Estimates, from a fitted model

Columns: ML-estimated lattice thermal conductivity [W/(m K)]; ML-estimated thermal conductivity k [W/(m K)]; ML-estimated bulk modulus [gigapascals]; ML-estimated polycrystalline Young's modulus [GPa]
Pr0.94Sm0.06Sc0.95Sb | 3.6 4.39 66 94
Cu0.99Li0.01FeS2 | 6.4 10.4 73 63
Pr0.864Tm0.096Fe4Sb11.94 | 1.2 1.51 90 134
TiNiBi | 4.4 7.9 110 132
RbSb0.95Bi0.05Te2 | 0.46 0.53 23 31.0
TiTeO | 5.0 5.2 38 63
LaMg2Sb2 | 5.3 3.89 45 73
Ti0.1Nb0.9B2 | 52 77 290 539
Sr3Sn0.2Ge1.8As4 | 1.3 1.43 46 68
Ca2EuP2 | 3.2 3.44 46 76
Ba2CdSb2 | 0.79 0.82 34 47.1
Bi1.9Sb0.1Te3 | 1.0 1.31 35 47.9
Ba3Ho2(SbS4)4 | 0.80 0.73 32 45.4
Na4Ba3Sb4 | 1.0 1.33 28 44.2
Si3Ru | 9 13.6 170 246
GaFe2Mo | 11 14.5 190 227
HfSSe (P-3m1) | 5.5 6.0 37 62
Ge3Co | 3.3 15.9 120 163
KSb2Se | 0.76 1.05 21 26.5
ScAlRu2 (Fm-3m) | 19 60 180 213
CaNi1.4Fe0.6As2 | 3.4 10.6 71 93
Mo0.948Al0.9254In0.0286Si1.098 | 7.2 9.9 170 286
CsNaCl2 | 0.9 0.91 19 24.7
TbPSe | 4.5 2.35 90 118
Sn2SeS | 0.9 1.18 37 48.8
HoP2Ru2 | 10 21.6 160 248
Ti2GaNi2Bi | 6.3 5.7 130 160
CdCu2GeO4 | 2.4 2.95 100 75
KSe | 0.75 1.10 18 22.5
S0.3Se0.7P | 1.7 1.79 13 20.6
CuFeSeO (P4/nmm) | 4.2 6.0 60 58
LuTi4Te8 | 1.8 0.87 47 69